TiO2(001) (brookite structure) with a Pd(001) overlayer by ML-r2SCAN+rVV10 with HSE06 band edges => n-type SBH 1.0 eV